the junction between β-Al1.25Ga0.75O3 and β-Al0.75Ga1.25O3, pseudomorphic on β-Al1.25In0.25Ga0.5O3(010) was studied in an ML model of a dielectric-dependent hybrid with spin–orbit coupling (remark: this method failed a lab check), where its conduction band lineup (second layer measured from the first layer) equals -0.54 eV.
the junction between PbTiO3 and KNb0.75Sb0.25O3, pseudomorphic on BiGaO3(001) was studied in an ML model of a dielectric-dependent hybrid with spin–orbit coupling (remark: this method failed a lab check), where its conduction band lineup (second layer measured from the first layer) equals -0.49 eV.